Formula, Functional, Remark, Work of separation W_sep [J/m^2]
Cu(001) on a Ni2Si(210) substrate, ML-r2SCAN+rVV10, this method failed a lab check, 3.44
CoAl(110) on an YVO4(100) substrate, ML-r2SCAN+rVV10, this method failed a lab check, 0.92
Al(001) on a B-ended ReB2(0001) substrate, ML-r2SCAN+rVV10, this method failed a lab check, 2.19
Al(001) on ZrSiO4(101) (zircon structure), ML-r2SCAN+rVV10, this method failed a lab check, 1.20
Ga(010) on a LaPO4(010) substrate, ML-r2SCAN+rVV10, this method failed a lab check, 0.47
Ir(001) on a Ta2C(0001) substrate, ML-r2SCAN+rVV10, this method failed a lab check, 6.59
Ir(111) on a CaWO4(001) substrate, ML-r2SCAN+rVV10, this method failed a lab check, 0.69
Fe(110) on a NaTaO3(010) substrate, ML-r2SCAN+rVV10, this method failed a lab check, 0.84
CuAu(101) on a LiCl(110) substrate, ML-r2SCAN+rVV10, this method failed a lab check, 0.52
Cd(0001) on a TaC(001) substrate, ML-r2SCAN+rVV10, this method failed a lab check, 1.12
K(110) on a SnO(001) substrate, ML-r2SCAN+rVV10, this method failed a lab check, 0.24
W(110) on ZrSiO4(100) (zircon structure), ML-r2SCAN+rVV10, this method failed a lab check, 1.37
Cu3Au(111) on a NiSi2(111) substrate, ML-r2SCAN+rVV10, this method failed a lab check, 2.55
Fe(110) on a CaO(001) substrate, ML-r2SCAN+rVV10, this method failed a lab check, 1.08
Pb(111) on a N-ended Ti3AlN(111) substrate, ML-r2SCAN+rVV10, this method failed a lab check, 1.33
Cr(110) on a BaF2(111) substrate, ML-r2SCAN+rVV10, this method failed a lab check, 0.71
Rh(111) on CaTiO3(100) (orthorhombic perovskite structure), ML-r2SCAN+rVV10, this method failed a lab check, 1.24
La(001) on a N-ended tungsten carbide-structured TaN(10−12) substrate, ML-r2SCAN+rVV10, this method failed a lab check, 2.91
TiN(001) on a CaZrO3(001) substrate, ML-r2SCAN+rVV10, this method failed a lab check, 1.39
Ag(111) on a SrF2(111) substrate, ML-r2SCAN+rVV10, this method failed a lab check, 0.42
CuPd(110) on KBr(110) (rock salt structure), ML-r2SCAN+rVV10, this method failed a lab check, 0.61
Mg(0001) on a HfN(001) substrate, ML-r2SCAN+rVV10, this method failed a lab check, 1.50
Ru(0001) on a Si-ended W5Si3(110) substrate, ML-r2SCAN+rVV10, this method failed a lab check, 4.42
TiN(001) on a CaMoO4(001) substrate, ML-r2SCAN+rVV10, this method failed a lab check, 0.91